Rb2Ra2O3(10-1) (C2/m, monoclinic)
functional: ML-r2SCAN+rVV10
VBM depth below vacuum: 2.25 eV

HfF2(10-10) (P63/mmc, hexagonal)
functional: ML-r2SCAN+D4
VBM depth below vacuum: 4.00 eV